Values estimated by a neural network for real and hypothetical materials (not calculations)

We ran ML-RPBE on the (0001) surface of Ta4Pd2C3 in P-3m1 and found that its Ead of N using RPBE is 1.6 eV.

When Ga on Bi's site in Bi2SeS2 in P21/c is calculated with ML-r2SCAN+rVV10 with HSE06 band edges (remark: further charges may be stable), the trap level Et − Ev (0/1+) is 0.3 eV.

We ran ML-HSE06 hybrid DFT on Ca2Mg4Ta3Ga3Se18 in P21/c and found that its estimated bandgap energy is 1.9 eV.

When MgGeAs2(100) with a BaAg5(11-21) overlayer is calculated with ML-r2SCAN+rVV10 (remark: this method failed a lab check), the ideal work of separation is 1.3 J/m2.

When Ba2PtSe4 in P21/m is calculated with ML-HSE06 hybrid DFT, the high-frequency relative permittivity is 8.0.

When Ho2Mo2C3 in C2/m is calculated with ML-r2SCAN, quasi-harmonic to first order, the r2SCAN-calculated average linear thermal expansivity at T = 300 K is 6 ×10⁻⁶ K⁻¹.

When MoP on InP(001) is calculated with ML-r2SCAN meta-GGA, the interface energy is 1.2 J/m2.

We ran ML-r2SCAN+rVV10 on non-crystalline Si0.85Ca0.15OxNy (N/(N+O) = 0.19) (remark: a learned potential made the glass) and found that its tensile modulus is 90 GPa.

When Tl2CuAuO2 in F222 is calculated with ML-r2SCAN+U, the E_form is -0.6 eV atom⁻¹.

When the SiGe/Tm0.9Ga0.1O1.5 interface is calculated with ML-r2SCAN with hybrid band edges (remark: a learned potential made the glass; this method failed a lab check; 4f levels left out), the conduction band discontinuity (Tm0.9Ga0.1O1.5 relative to SiGe) is 1.9 eV.

We ran ML-r2SCAN with HSE06 band edges on WNi4/ZnO(000-1) (remark: this method failed a lab check) and found that its n-SBH is 0.1 eV.

When the (105) surface plane of LiGe in P4/mmm is calculated with ML-r2SCAN meta-GGA, the electron work function is 3.7 eV.

When Ag4AuIn in Pnma is calculated with ML-r2SCAN meta-GGA, the Drude plasma energy ħΩ_p is 6.8 eV.

When non-crystalline Zn0.66In0.22Sn0.09Ga0.03O1.215 is calculated with ML-r2SCAN meta-GGA (remark: a learned potential made the glass), the zero-frequency dielectric constant is 14.

When Sr2CrTaO6 in I4/m is calculated with ML-r2SCAN+U+rVV10, the estimated bandgap energy is 2.7 eV.

When the junction between In0.25Al0.1875Ga0.5625As and Ge on GaAs(001) is calculated with ML-HSE06 with spin–orbit coupling (remark: this method failed a lab check), the band offset CBM(Ge) − CBM(In0.25Al0.1875Ga0.5625As) is 0.0 eV.